formula & space group & method & high-frequency dielectric constant ε∞ \\
\hline
NH4NaMnP2O7·3H2O & Cc & ML-DFT-HSE06 & 2.36 \\
RbLaW2O8 & C2/m & ML-DFT-r2SCAN & 3.85 \\
RaZrO3 & Pm-3m & ML-DFT-r2SCAN & 4.56 \\
monoclinic SbAsO5 & C2/m & ML-DFT-r2SCAN & 3.38 \\
cubic ZnNiCr4Se8 & F-43m & ML-DFT-HSE06 & 10.1 \\
cubic ZnCl2 & Pa-3 & ML-PBE0 & 3.43 \\
orthorhombic K2PbCu(NO2)6 & Fmmm & ML-DFT-HSE06 & 2.90 \\
tetragonal MgFe3Cr8O16 & P-4m2 & ML-DFT-r2SCAN & 5.48 \\